Predictions of a model fitted to DFT (not first-principles results):

We ran ML-r2SCAN on Zr2La9 (P-3m1) and found that its spectral reflectance R(λ) at 450 nm is 68.6 %.
When RbLiSO<sub>4</sub> (Pnma) is calculated with ML-r2SCAN, the energy of the next conduction band above the lowest one is 1.20 eV.